Estimated by a model fitted to DFT

HoHg (100) on Y2C3 (100) was studied in estimated r²SCAN+rVV10, where its work of separation equals 2.77 J/m².
SmRh (111) on Pt2Si (100) was studied in estimated r²SCAN+rVV10, where its work of separation equals 3.18 J/m².
Within estimated r²SCAN+rVV10, Fm-3m Mg2Si(110) on P42/mnm CoF2(100) is found to have a work of separation of 1.68 J/m².
MoP2 (111) on LaGa2 (10-11) was studied in estimated r²SCAN+rVV10, where its work of separation equals 2.23 J/m².